Approximate values from a learned model for materials that may not exist

ML-r2SCAN meta-GGA run on gallium nitride (10-10) with a lutetium monosilicide overlayer finished: energy per unit interface area = 0.72 J/m2